Surrogate-model predictions

Q: What does ML-r²SCAN+rVV10 give for the YSi (001) (Cmcm)/ZrRh3 (100) (Pm-3m) interface?
A: The work of separation per unit area is 4.13 J/m^2.

Task: estimate the ML-r²SCAN+rVV10 result for the SiC2N4 (100) (Pn-3m)/Hg3S2Cl2 (100) (I213) interface.
Answer: work of separation per unit area 0.38 J/m^2

Q: What does ML-r²SCAN+rVV10 give for the Y3Ge5 (001) (Fdd2)/Pd (110) (Fm-3m) interface?
A: The work of separation per unit area is 4.06 J/m^2.

Q: What does ML-r²SCAN+rVV10 give for a Ca (001) coating on Sn-terminated SrSnO3 (010) (orthorhombic perovskite structure) (remark: this method failed a lab check: a work of adhesion's change between two substrates)?
A: The interface separation energy is 3.26 J/m^2.

Task: estimate the ML-r²SCAN+rVV10 result for Mg(0001) on VB(101) (CrB structure) (remark: this method has passed no lab check, and failed one on pairs that react).
Answer: interface separation energy 2.43 J/m^2

Task: estimate the ML-r²SCAN+rVV10 result for the PrOCl (001) (P4/nmm)/CaSnO3 (01-12) (R-3) interface.
Answer: work of separation per unit area 0.8 J/m^2

Q: What does ML-r²SCAN+rVV10 give for Fd-3m ZrMo2(100) on Pm-3m Cu3Au(110)?
A: The work of separation per unit area is 3.87 J/m^2.

Q: What does ML-r²SCAN+rVV10 give for the Ba2OTe (001) (P4/nmm)/K2S3 (010) (Cmc21) interface?
A: The work of separation per unit area is 0.44 J/m^2.

Task: estimate the ML-r²SCAN+rVV10 result for the Ba2SnO4 (001) (I4/mmm)/Co3O4 (100) (Fd-3m) interface.
Answer: work of separation per unit area 1.75 J/m^2

Task: estimate the ML-r²SCAN+rVV10 result for P42/mnm ZnF2(110) on Fd-3m Ag2MoO4(110).
Answer: work of separation per unit area 0.67 J/m^2

Task: estimate the ML-r²SCAN+rVV10 result for the Nb5Ge3 (101) (I4/mcm)/Ag2O3 (010) (Fdd2) interface (remark: this method failed a lab check: work of separation).
Answer: work of separation per unit area 8.35 J/m^2

Task: estimate the ML-r²SCAN+rVV10 result for the YOF (0001) (R-3m)/TiO2 (101) (I41/amd) interface.
Answer: work of separation per unit area 0.61 J/m^2

Task: estimate the ML-r²SCAN+rVV10 result for the LaRh2 (111) (Fd-3m)/Mo2GaC (0001) (P63/mmc) interface.
Answer: work of separation per unit area 3.29 J/m^2

Q: What does ML-r²SCAN+rVV10 give for the LaRh (001) (Cmcm)/TcP3 (100) (Pnma) interface (remark: this method failed a lab check: work of separation)?
A: The work of separation per unit area is 2.56 J/m^2.

Task: estimate the ML-r²SCAN+rVV10 result for Pm-3m TmAu(111) on Pm-3m ThRh3(111).
Answer: work of separation per unit area 3.07 J/m^2

Q: What does ML-r²SCAN+rVV10 give for the Pd5B2 (100) (C2/c)/Si2N2O (100) (Cmc21) interface (remark: this method failed a lab check: work of separation)?
A: The work of separation per unit area is 2.98 J/m^2.